ML-r2SCAN meta-GGA predicts that a La2Sb/AlN(0001) stack has an interface energy of 1.4 J/m².